Read every value below as a machine-learned estimate of what the stated method would give, not as a calculation or measurement. Some random noise has been added.

Applied to a single Be atom replacing Si where Ir (fcc) meets Si(110) (remark: an idealized interface), ML-estimated r2SCAN gives the bulk-to-interface segregation energy as -1.9 eV.
Note that the ML-estimated HSE06 interstitial trapping energy (energy before capture minus energy after, neutral charge states throughout) for a vacant site bordered by four Zn in substitutional positions in Ge (Fd-3m) after capturing interstitial H is about 2.25 eV.
ML-estimated HSE06 | the nearest-neighbour configuration of a single H interstitial and an interstitial F atom in SiGe (F-43m) (remark: all defects neutral) | defect-pair binding energy | 1.8 eV
In ML-estimated HSE06, the defect-defect binding energy associated with a defect pair in BAs (F-43m) with the F_As substitutional defect next to Pt substituting for B (remark: all defects neutral) is 2.6 eV.
